# ML estimates for known or invented materials

[ML-hybrid DFT (HSE06)] Ca2Pb2As3B (space group C2), (001) surface, from the bulk band edges: ionization potential = 3.7 eV
[ML-DFT (r2SCAN)] orthorhombic Ga₂HfO₁₀Sc₂Sn (space group Cmc2₁), (0 0 1) facet, from the bulk band edges: ionization potential = 6.7 eV
[ML-r2SCAN+rVV10] monoclinic Ga₂Ge₂S₇Sb₄ (space group C2/m), (4 0 1̄) facet, from the bulk band edges: ionization potential = 5.0 eV
[ML-hybrid DFT (HSE06)] NaCrO3Cl (space group P21/c), (001) surface, from the bulk band edges: ionization potential = 9.0 eV